Estimated by a model fitted to DFT

Q: What does surrogate r2SCAN+rVV10 give for Pm-3m YbIn(111) on Fd-3m LuIr2(111)?
A: The interface separation energy is 3.35 J m-2.